Estimates, from a fitted model

ML-estimated Debye temperature θ_D [K]
AgTe$_{2}$: 167
RuAu$_{5}$: 170
LaPt$_{0.26}$Si$_{1.74}$: 346
Sc2HCo5B2 (space group P4/mbm): 529
Si$_{2}$Sb: 323
CoAg: 279
SmTaSi4: 455
PtGe3: 285
palladium dinitride: 421
ScCu$_{4}$Au: 298
SmBiTe: 195
GaCe3Te2: 195
Ca4Mg3C3Br2N8: 365
LaAl$_{2}$Ni: 342
TaFe$_{1.1562}$Mn$_{0.0738}$Te$_{3}$: 177
YSi2Pd5: 297